Estimates, from a fitted model

# ML-estimated bulk modulus K [GPa]; ML-estimated melting temperature T_m [kelvins]; ML-estimated thermal conductivity [W m⁻¹ K⁻¹]; ML-estimated formation energy [eV/atom]
Ga0.9Sn0.1Pt, 172, 1289, 16.9, -0.61
Al2ZnH8, 14.5, 430, 4.50, -0.02
SrAs7, 33.2, 921, 1.39, -0.30
Im-3m Ni0.1W0.9, 316, 2865, 31.3, 0.04
InClSe, 23.7, 914, 1.85, -1.0
Zr2Ta3Cu9Ge2Rh2, 168, 1527, 8.6, -0.34
P63/mmc Ti3Al0.1Ga0.9, 112, 1712, 7.0, -0.32
P-1 CuP2F12, 16.2, 443, 2.03, -2.6
Fe1.02TeMo0.03, 31.8, 1218, 3.39, -0.12
Fe1.58Co0.42SiO4, 142, 1551, 2.57, -2.2
Sm2MnRu2I2O13, 92, 1307, 1.79, -1.8
K2Ti6Se13, 31.3, 1304, 0.94, -1.3
P6_3/mmc Ti2SiGe, 133, 1866, 18.0, -0.70
Ba2V3As2O2, 80, 1852, 3.14, -1.7
Pt3.04Al0.88Lu0.016Sc0.064, 246, 1839, 20.2, -0.73
Ni2As, 165, 1278, 13.7, -0.29